Calculated results with some random noise added

polar orthorhombic HfO2, complex of F on the O site and La at a Hf site; approximate HSE06; binding energy with pair and constituents neutral 5.69 eV
α-quartz GeO2, P on Ge's site next to Si on Ge's site; approximate HSE06; complex binding energy with E_F at the host's own trapped hole's level 0.04 eV
m-ZrO2, Ge on Zr's site next to Sc on Zr's site; approximate HSE06; reaction energy gain for Ge_Zr(0) + Sc_Zr(0) → Ge_Zr–Sc_Zr(0) 0.69 eV
alpha-quartz SiO2, single As atom replacing Si adjacent to F on the O sublattice; approximate HSE06; binding energy (positive if they attract) (As_Si(+1) + F_O(+1) → As_Si–F_O(+2)) -1.23 eV
SiC (F-43m), +4 state of the interstitial Sn atom, 3C; approximate HSE06; energy barrier for diffusion (excluding formation) (in all three dimensions) 5.23 eV
diamond cubic Si, nearest-neighbor pair of a Cu_i interstitial and In at a Si site; approximate HSE06 (remark: at or just beyond a band edge in HSE06); thermodynamic +1/0 level above the valence band 0.35 eV
wurtzite GaN (P63mc), Ca_Ga-V_Ga complex; approximate HSE06 (remark: the host may rearrange around Ca_Ga–v_Ga(-1); Ca_Ga–v_Ga can rearrange into a lower defect); energy of the -1/-3 transition above the valence band top 2.19 eV
InGaZnO4 (P2/m), F migration by the interstitial mechanism, ordered crystalline, charge -1; approximate HSE06; activation energy for migration (along [0 1 0]) 1.04 eV
wurtzite AlN (P63mc), Ga on Al's site next to Mg on Al's site; approximate HSE06; binding energy with the Fermi level at the valence band's top -0.16 eV
zinc-blende GaAs, C_As-Ga_As pair; approximate HSE06; position of the -1/-2 level above the VBM 0.2 eV
α-Al2O3 (R-3c), Ga on Al's site next to Mg on Al's site; approximate HSE06; binding energy (positive if they attract) (Ga_Al(0) + Mg_Al(-1) → Ga_Al–Mg_Al(-1)) -0.34 eV
hexagonal La2O3, complex of a vacant La site and a H atom at an interstitial site; approximate HSE06 (remark: the host may rearrange around v_La–H_i(0); the host may rearrange around v_La(0)); binding energy of the neutral pair 4.99 eV